crystal & space group & system & functional & anharmonic linewidth/frequency (heat-capacity-weighted, %) \\
\hline
Sc2TeS2 & P-3m1, no. 164 & 300 K & ML-r2SCAN+rVV10 & 1.67 \\